Surrogate-model predictions

crystal & method & remark & work per unit area to separate the interface into two free surfaces [J m⁻²] \\
\hline
tetragonal NbPd$_3$(112)/rhombohedral MoS$_2$(0001) junction & ML-predicted r2SCAN+rVV10 & this method failed a lab check: work of separation & 1.24 \\
hexagonal WN(10-10)/tetragonal Pd$_4$S(110) junction & ML-predicted r2SCAN+rVV10 & - & 2 \\
rhombohedral Ba$_2$NF(01-12)/tetragonal TlSe(100) junction & ML-predicted r2SCAN+rVV10 & - & 0.62 \\
monoclinic ScNbO$_4$(11-1)/monoclinic Y$_2$GeO$_5$(10-1) junction & ML-predicted r2SCAN+rVV10 & - & 1.46 \\
P63/mcm Zr5Al3C(0001) on P63/mmc AuSn(0001) & ML-predicted r2SCAN+rVV10 & - & 3.12 \\
R-3m CaCN2(11-20) on P-3m1 HfSe2(0001) & ML-predicted r2SCAN+rVV10 & - & 0.37 \\
cubic HoTl(110)/orthorhombic Ru$_2$Si(100) junction & ML-predicted r2SCAN+rVV10 & - & 3.73 \\
antifluorite Rh$_2$P(100)/L10 MnPt(101) junction & ML-predicted r2SCAN+rVV10 & - & 4.1 \\